Calculated results with some random noise added

approximate HSE06 gives La at a site normally held by Zr as a nearest neighbour of substitutional Mg on the Hf site in HfZrO4 in Pc (an ordered alloy) (remark: the host may rearrange around La_Zr–Mg_Hf(+2); the host may rearrange around La_Zr–Mg_Hf(+1)) a thermodynamic +2/+1 level above the valence band of 0.09 eV.
approximate HSE06 gives the Zr_Hf substitutional defect in the first coordination shell of an interstitial O atom in monoclinic HfO2 a transition level above valence band (0/-2) of 2.48 eV.